SrSn2Se3 (strontium tin selenide) (P-43m, no. 215) by ML-r2SCAN+rVV10 → compression modulus 35.9 GPa